# Predictions of a model fitted to DFT for known or invented materials (not first-principles results)

When (NH$_{4}$)$_{2}$CdNi(SCN)$_{6}$ (P2$_{1}$/c) is calculated with ML-r2SCAN+rVV10, the estimated band gap is 2.09 eV. We ran ML-r2SCAN+rVV10 with HSE06 band edges on a P4/nmm LaOCl(001)/R$\bar{3}$m KTbS$_{2}$(10$\bar{1}$4) stack (remark: 4f levels left out) and found that its valence-band offset (LaOCl minus KTbS$_{2}$) is -2.12 eV. When non-crystalline Sc-doped La$_{2}$O$_{3}$ (13 cation % Sc) is calculated with ML-r2SCAN with HSE06's shift (remark: a learned potential made the glass; this method failed a lab check), the estimated band gap energy by the Tauc method is 4.94 eV. When La$_{3}$MgTa$_{2}$Mn$_{6}$O$_{18}$ (I4mm) is calculated with ML-r2SCAN, the formation energy from the elements is -2.81 eV/atom. We ran ML-HSE06 on barium tantalum oxide (Ba$_{2}$Ta$_{2}$O$_{7}$) (Cmcm) and found that its ε(0) is 49.5. When P213 PtAl(100) on Pna21 BeSiN2(010) is calculated with ML-r2SCAN+rVV10 with HSE06 band edges (remark: this method failed a lab check), the Schottky barrier height for electrons is 3.63 eV. We ran ML-r2SCAN+rVV10 on a neutral Sb vacancy in GaAlSb2 (I-42d) (Sb-rich) and found that its E$_{f}$ is 3.64 eV. We ran ML-r2SCAN+rVV10 with HSE06 band edges on Ir(001) on YF3(010) (β-YF3 structure) and found that its Schottky barrier height for electrons is 4.53 eV. We ran ML-r2SCAN on bismuth niobate (011) (C222$_{1}$) (from the bulk band edges) and found that its ionisation energy is 7.16 eV. When BaTi(AsO$_{4}$)$_{2}$ (P2$_{1}$/c) is calculated with ML-r2SCAN, the effective mass (holes) is 7.0 m_0. We ran ML-r2SCAN+rVV10 with HSE06 band edges on Cmcm Y$_{3}$Ge$_{4}$(001) on Pnma BiCuS$_{2}$(001), fit 2 (remark: this method failed a lab check) and found that its Schottky barrier height for electrons is 0.03 eV. When non-crystalline Ge-Sb-Te-Se (32 at.% Sb, 24 at.% Te and 7 at.% Se, balance Ge) is calculated with ML-r2SCAN+rVV10 (remark: a learned potential made the glass), the density (d) is 5.65 g/cm³. We ran ML-r2SCAN+rVV10 on Ba2Ra5Sr3Se10 (Cmm2) and found that its m$_{e}$* is 0.44 m_0. We ran ML-r2SCAN on strontium zinc fluoride (Sr$_{2}$ZnF$_{6}$) (Cmce) and found that its compression modulus is 78 GPa. We ran ML-r2SCAN on one silicon and one titanium atom with their lattice sites swapped in BaTiSi$_{2}$O$_{7}$ (Cmcm) (charge: 0) and found that its formation energy of a close antisite pair is 2.45 eV. We ran ML-HSE06 on non-crystalline Se-Ge-Te (13 at.% Ge and 11 at.% Te, balance Se) (remark: a learned potential made the glass) and found that its estimated bandgap energy with band tails omitted is 2.04 eV. When bilayer LaCl3 is calculated with ML-r2SCAN+rVV10 (remark: this method failed a lab check), the separation energy per unit area is 0.312 J/m². We ran ML-r2SCAN+U on beryllium copper oxide (Be$_{3}$Cu$_{2}$O$_{5}$) (Immm) and found that its elastic shear modulus is 79 GPa. We ran ML-HSE06+SOC on In$_{0.3125}$Ga$_{0.6875}$Sb/Al$_{0.625}$Ga$_{0.375}$As$_{0.0625}$Sb$_{0.9375}$ (substrate: InAs(001)) (remark: this method failed a lab check) and found that its conduction-band offset (Al$_{0.625}$Ga$_{0.375}$As$_{0.0625}$Sb$_{0.9375}$ minus In$_{0.3125}$Ga$_{0.6875}$Sb) is 0.54 eV. We ran an ML model of a dielectric-dependent hybrid+SOC on β-AlIn$_{0.25}$Ga$_{0.75}$O$_{3}$/β-Al$_{0.75}$In$_{0.5}$Ga$_{0.75}$O$_{3}$ (substrate: β-Al$_{0.25}$In$_{0.25}$Ga$_{1.5}$O$_{3}$($\bar{2}$01)) (remark: this method failed a lab check) and found that its valence-band offset (β-AlIn$_{0.25}$Ga$_{0.75}$O$_{3}$ minus β-Al$_{0.75}$In$_{0.5}$Ga$_{0.75}$O$_{3}$) is -0.32 eV. We ran an ML model of a dielectric-dependent hybrid+SOC on PbZrO$_{3}$/BiSc$_{0.25}$Lu$_{0.75}$O$_{3}$ (substrate: LaAl$_{0.25}$Sc$_{0.75}$O$_{3}$(001)) (remark: this method failed a lab check) and found that its conduction-band offset (BiSc$_{0.25}$Lu$_{0.75}$O$_{3}$ minus PbZrO$_{3}$) is 0.49 eV. We ran ML-r2SCAN+rVV10 with HSE06 band edges on a N$_{Si}$ center in RbKSiS$_{3}$ (C2/m) (remark: further charges may be stable) and found that its (+/0) donor level above the valence band is 1.25 eV. When lithium palladium fluoride (Li$_{2}$PdF$_{6}$) (P4$_{2}$/mnm) (at 300 kelvin) is calculated with ML-r2SCAN, the lattice contribution to thermal conductivity in the isotopically pure limit is 3.3 W m-1 K-1. We ran ML-r2SCAN with HSE06's shift on amorphous Ta60Ga19Ti16Zr5 oxide (remark: a learned potential made the glass; this method failed a lab check) and found that its estimated band gap energy by the Tauc method is 4.49 eV. We ran ML-r2SCAN with HSE06 band edges on a Sn$_{Se}$ center in aluminum tin selenide (Al$_{2}$SnSe) (I$\bar{4}$2d) (remark: further charges may be stable) and found that its (0/-) acceptor level above the valence band is 0.66 eV. When Ti3Cu4 on Ga2AsSb(110) is calculated with ML-r2SCAN with HSE06 band edges (remark: this method failed a lab check), the Schottky barrier height for electrons is 0.00 eV. We ran ML-r2SCAN+rVV10 on non-crystalline silicon indium zinc oxide (Si$_{0.52}$In$_{0.32}$Zn$_{0.16}$O$_{1.68}$) (remark: a learned potential made the glass) and found that its E$_{form}$ is -2.41 eV/atom. When Hg2SiTe4 (I-42m) is calculated with ML-r2SCAN+rVV10, the direction-averaged phonon thermal conductivity of the isotopically pure crystal at 300 K from the Boltzmann transport equation with r2SCAN is 0.79 W m-1 K-1. We ran ML-r2SCAN+rVV10 with HSE06 band edges on a Pnma Ca$_{3}$SiO(100)/P$\bar{4}$m2 AlInP$_{2}$(112) [zincblende (110)] stack and found that its valence-band offset (Ca$_{3}$SiO minus AlInP$_{2}$) is 1.28 eV. When rubidium potassium silver hydride (Rb$_{3}$KAg$_{2}$H$_{6}$) (P$\bar{3}$m1) is calculated with ML-r2SCAN+rVV10, the effective mass (holes) is 1.57 m_0. When the Y-Pd-Ag compound Y$_{4}$PdAg$_{3}$ (I222) is calculated with ML-r2SCAN, the unscreened plasma frequency is 3.37 eV. When a V$_{O}$ center in magnesium metasilicate (P$\bar{1}$) is calculated with ML-DD-RSH-CAM (remark: further charges may be stable), the (0/-) acceptor level above the valence band is 8.58 eV.